formula  symmetry  method  unscreened plasma frequency [eV]
Ca2NdPaSi2Os2  R-3m  ML-DFT-r2SCAN  2.58
Th₃ZrTiN₅ (thorium zirconium titanium nitride)  Cm, no. 8  ML-DFT-r2SCAN  4.07